Approximate values: calculated results with some random noise added.

Approximate HSE06 + spin-orbit coupling | ZnSe/Hg0.0625Zn0.9375S0.5625Te0.4375 on GaAs(001) | hole barrier from the first layer into the second | about -0.42 eV
Using approximate HSE06 + spin-orbit coupling, we find that the hole barrier from the first layer into the second for the junction between In0.1875Ga0.8125As0.75P0.25 and Ge0.90625Sn0.09375 (substrate: Ge0.90625Sn0.09375(110)) is about -0.5 eV.
For reference, the approximate HSE06 + spin-orbit coupling hole barrier from the first layer into the second for ZnS0.3125Te0.6875/InAs0.125P0.875 on InP(110) is about 0.00 eV.
The approximate HSE06 + spin-orbit coupling functional places the hole barrier from the first layer into the second for the junction between Zn0.0625Cd0.9375Se and AlSb (substrate: GaSb(110)) at about -1.09 eV.
The approximate HSE06 + spin-orbit coupling data give the hole barrier from the first layer into the second for In0.125Ga0.875P/Al0.75Ga0.25As on AlAs(001) as 0.2 eV.
The approximate HSE06 + spin-orbit coupling data give the hole barrier from the first layer into the second for In0.375Al0.625P/AlAs0.625P0.375 on GaAs(001) as -0.09 eV.
Approximate HSE06 + spin-orbit coupling predicts the hole barrier from the first layer into the second for the junction between In0.1875Ga0.8125As and AlAs (substrate: GaAs(001)) to be about 0.74 eV.
System: the junction between GaAs0.125P0.625Sb0.25 and Al0.25Ga0.75As (substrate: GaAs(110)); functional: approximate HSE06 + spin-orbit coupling; hole barrier from the first layer into the second: about 0.29 eV.
Going by approximate HSE06 + spin-orbit coupling, the hole barrier from the first layer into the second for the junction between Al0.8125Ga0.1875P and Al0.625Ga0.375As0.0625P0.9375 (substrate: GaP(110)) should be about -0.2 eV.
